Predictions of a model fitted to DFT for possibly hypothetical materials:

Co4Pd2Ru6Sc7 (P2_12_12_1) by ML-r2SCAN meta-GGA → heat of formation -0.4 eV atom⁻¹
junction between In0.5625Al0.4375As0.9375P0.0625 and AlSb, strained to InP (001) by ML-HSE06 + spin-orbit coupling (remark: this method failed a lab check) → VBM of In0.5625Al0.4375As0.9375P0.0625 relative to AlSb -0.7 eV
amorphous Ta67Ba19Si14 oxide by ML-r2SCAN+rVV10 (remark: a learned potential made the glass) → elastic modulus (E) 73 GPa
CoCuGa2Sc (I-4m2) by ML-r2SCAN meta-GGA → heat of formation -0.3 eV atom⁻¹
B6HfO18Sr7 (R-3), substitutional Fe on the Hf site (Fe_Hf) by ML-HSE06 hybrid DFT (remark: further charges may be stable) → acceptor ionization energy (0/-) 1.0 eV
Tl(NiF6)F (Pnma), (011) surface by ML-r2SCAN+rVV10 → valence band maximum below the vacuum level 9.7 eV
PdZn on Ge(110) by ML-r2SCAN meta-GGA → interfacial energy 0.8 J m⁻²
Y6Cu3Ag7IrAu2 (Cmmm) by ML-r2SCAN meta-GGA → plasma frequency 3.6 eV
VIr3/CdS (0001) Schottky junction by ML-r2SCAN meta-GGA → interfacial energy 1.4 J m⁻²
Ce2In5SiTe2Pt2 (Cmcm) by ML-r2SCAN meta-GGA → estimated Eg 0.0 eV
VSi3 on amorphous ZrO2 by ML-r2SCAN meta-GGA (remark: a learned potential made the glass) → ideal work of separation with unrelaxed surfaces 1.8 J m⁻²
bilayer SnI2 by ML-r2SCAN+rVV10 (remark: this method failed a lab check) → interlayer separation energy 0.19 J m⁻²
LaMg9Pd2 (I4_1/amd) by ML-r2SCAN meta-GGA → plasma frequency 2.9 eV
K2MoO3(SO4) (I4/mmm) by ML-HSE06 hybrid DFT → electronic dielectric constant 2.5
Sc2Ge9B36C (Cm) by ML-r2SCAN meta-GGA → hole eff. mass 0.8 m_e
ScNiGa2/GaN (0001) Schottky junction by ML-r2SCAN with HSE06 band edges (remark: this method failed a lab check) → n-type barrier height 0.9 eV
glassy Ti0.63Ta0.37O2.19 by ML-r2SCAN with HSE06's shift (remark: a learned potential made the glass; this method failed a lab check) → estimated Tauc gap 4.2 eV
amorphous Si6Sn52S42 by ML-r2SCAN+rVV10 (remark: a learned potential made the glass) → E_form -0.2 eV atom⁻¹
CsH2PO4 (P21/c) by ML-r2SCAN meta-GGA (remark: without LO-TO splitting) → highest Γ-point phonon frequency 2955 1/cm
Au3Ta on an a-HfO2 substrate by ML-r2SCAN meta-GGA (remark: a learned potential made the glass; this method failed a lab check) → effective work function 4.4 eV
Sb15Se2TeTi17 (Im-3m) by ML-r2SCAN+rVV10 → estimated Eg 0.0 eV
ordered MoSb0.5As0.5 (Pbcm) by ML-r2SCAN meta-GGA → heat of formation -0.1 eV atom⁻¹
Ti (0001) bonded to CaO (001) (rock salt structure) by ML-r2SCAN+rVV10 (remark: this method failed a lab check) → work of separation (WoS) 1.4 J m⁻²
B2BeGe2O14Sr3 (P-1), substitutional C on the O site (C_O), in the growth regime where the defect forms most readily by ML-r2SCAN with HSE06 band edges (remark: further charges may be stable) → midgap formation energy 5.7 eV
PdCu3/O-terminated diamond (111) Schottky junction by ML-r2SCAN with HSE06 band edges (remark: this method failed a lab check) → n-type barrier height 4.0 eV
CsCuS (Pnma), Cs interstitial (Cs_i), in the growth regime where the defect forms most readily by ML-r2SCAN+rVV10 with HSE06 band edges (remark: further charges may be stable) → midgap formation energy 1.3 eV
BaMnO3 (R-3m), temperature: 300 by ML-r2SCAN meta-GGA → isotope-pure κph at T = 300 K, averaged over directions (BTE, r2SCAN) 6 W m-1 K-1
As4Ni3(001) (C2/m) by ML-r2SCAN meta-GGA → work function 4.9 eV
TiS on Si(001), with segregated P by ML-r2SCAN meta-GGA → interfacial energy 1.1 J m⁻²
CaIn3O2Ge2 (I4/mmm), (100) surface by ML-r2SCAN meta-GGA → surface energy per unit area 0.5 J m⁻²
TiGa3/Ge (111) Schottky junction by ML-r2SCAN with HSE06 band edges (remark: this method failed a lab check) → n-type barrier height 0.6 eV
MgGaAsSe (Pmn21), temperature: 300 by ML-r2SCAN+rVV10 → isotope-pure κph at T = 300 K, averaged over directions (BTE, r2SCAN) 18 W m-1 K-1